Estimated by a model fitted to DFT

Formula; Space group; System; Theory; Remark; Result
gallium sesquioxide; C2/m, monoclinic; migration of the La(Ga)–V(Ga) pair, β-phase, -3 charge state; ML-DFT (r2SCAN); -; migration barrier 2.34 eV
2H-MoS2; P63/mmc; I on S's site next to interstitial Be; surrogate hybrid DFT (HSE06); shallow levels aren't counted; transition level ε(2+/+) measured from the VBM 0.54 eV
hafnium(IV) silicate; I4₁/amd, tetragonal; pair made of a P atom occupying a Hf lattice site and a C atom occupying an O lattice site; estimated hybrid DFT (HSE06); -; binding energy Eb for C(O)× + P(Hf)• → (C(O)–P(Hf))• (energy released on pairing) 2.08 eV
BN; F-43m; Nb on B's site next to Sb on B's site; estimated hybrid DFT (HSE06); shallow levels aren't counted; transition level ε(0/−) measured from the VBM 5.05 eV
wurtzite gallium mononitride; -; pair made of Co in an interstitial position and Be in an interstitial position; ML-estimated hybrid DFT (HSE06); -; binding energy Eb for Beᵢ•• + Coᵢ•• → (Beᵢ–Coᵢ)•••• (energy released on pairing) -1.44 eV
hafnium zirconate; Pc, monoclinic; pair made of a Re atom occupying a Zr lattice site and a Cu atom occupying a Hf lattice site, an ordered alloy; surrogate hybrid DFT (HSE06); shallow levels aren't counted; transition level ε(2−/3−) measured from the VBM 4.09 eV
zinc blende boron monoarsenide; -; pair made of F in an interstitial position and a Mg atom occupying a B lattice site; estimated hybrid DFT (HSE06); shallow levels aren't counted; transition level ε(0/2−) measured from the VBM 1 eV
tetragonal rutile tin(IV) oxide; -; pair made of F in an interstitial position and a Fe atom occupying a Sn lattice site; estimated hybrid DFT (HSE06); -; binding energy Eb for Fe(Sn)× + Fᵢ′ → (Fe(Sn)–Fᵢ)′ (energy released on pairing) 0.24 eV